Surrogate-model predictions

## Fm-3m Rh(100) on I4/m Ti4O5(001)
ML-r²SCAN+rVV10 results
interface separation energy: 3.8 J m-2

## MgAl2Se4 (0001) on a SrGd2O4 (100) substrate
ML-r²SCAN+rVV10 results
interface separation energy: 0.3 J m-2

## LaMg (100) on a MoSi2 (110) substrate
ML-r²SCAN+rVV10 results
interface separation energy: 2.7 J m-2

## MnIr (101) on a tetragonal YSi2 (001) substrate
ML-r²SCAN+rVV10 results
interface separation energy: 3.6 J m-2

## HoS (100) on a TiC (100) substrate
ML-r²SCAN+rVV10 results
interface separation energy: 1.4 J m-2

## Fm-3m CoSi2(110) on Immm Ti3B4(001)
ML-r²SCAN+rVV10 results
interface separation energy: 3.7 J m-2

## AlAs (111)A on a La2O2Te (101) substrate
ML-r²SCAN+rVV10 results
interface separation energy: 1 J m-2

## MnF2 (110) on a TbVO4 (100) substrate
ML-r²SCAN+rVV10 results
interface separation energy: 0.8 J m-2

## Ti2AlN (0001) on a ZrTe3 (001) substrate
ML-r²SCAN+rVV10 results
interface separation energy: 2.4 J m-2

## LaRh (010) on a Cu2CdSiS4 (010) substrate
ML-r²SCAN+rVV10 results
remark: this method failed a lab check: work of separation
interface separation energy: 1.3 J m-2

## SrTl (100) on a Bi2GeO5 (110) substrate
ML-r²SCAN+rVV10 results
remark: this method failed a lab check: work of separation
interface separation energy: 2.1 J m-2

## Pd20Te7 (01-12) on a Gd3BiO3 (100) substrate
ML-r²SCAN+rVV10 results
remark: this method failed a lab check: work of separation
interface separation energy: 1.6 J m-2